ML estimates for possibly hypothetical materials (not first-principles results).

With ML-r2SCAN+rVV10 with HSE06 band edges, we obtain for a Pmc21 AlInN2(010) [wurtzite (10-10)]/Pmn21 Al2ZnSiS4(110) stack an Ev(film) - Ev(substrate) of -1.02 eV. With ML-r2SCAN+rVV10 with HSE06 band edges, we obtain for a Fm-3m BaO(100)/Fm-3m CsF(100) stack an Ev(film) - Ev(substrate) of 3.56 eV.